- Os1 Ru1 Se4 [P21/c, no. 14]: ML-HSE06 predicted band-gap energy (incl. SOC) 0.78 eV
- Mg2 O3 Pt1 [Immm, no. 71]: ML-r2SCAN predicted band-gap energy (incl. SOC) 0.38 eV
- Co1 Gd1 O6 Rb1 W1 [P21, no. 4]: ML-HSE06 predicted band-gap energy (incl. SOC) 3.67 eV
- Au1 V1 Zr2 [Ama2, no. 40]: ML-r2SCAN predicted band-gap energy (incl. SOC) 0.00 eV